Surrogate-model predictions:

A (010)-oriented surface of magnesium orthovanadate (Mg3V2O8) (Pnna, No. 52) (from the bulk band edges) was studied in ML-DFT-HSE06, where its CBM depth below vacuum equals 4.17 eV.